Surrogate-model predictions

ML-estimated HSE06 gives the Br_O–Na_Ge center in alpha-quartz germanium(IV) oxide (#152) a complex binding energy (> 0 is attractive) for Br_O⁺¹ + Na_Ge⁺¹ → (Br_O–Na_Ge)⁺² of 1.6 eV.

surrogate HSE06 gives the C_Si–Ca_Si center in α-quartz silicon(IV) oxide (#154) a complex binding energy (> 0 is attractive) for Fermi level at the conduction band minimum of 0.8 eV.

estimated HSE06 predicts that the Ge_Si–Ni_Si center in elemental silicon has a complex binding energy (> 0 is attractive) for neutral pair from neutral constituents of 0.12 eV.

surrogate HSE06 gives the Mo_Al–Zr_Al center in aluminium nitride a complex binding energy (> 0 is attractive) for Mo_Al⁺¹ + Zr_Al⁺¹ → (Mo_Al–Zr_Al)⁺² of -0.3 eV.

surrogate HSE06 gives the C_Hf–Nb_Hf center in monoclinic hafnium(IV) oxide (#14) a complex binding energy (> 0 is attractive) for neutral pair from neutral constituents of 0.4 eV.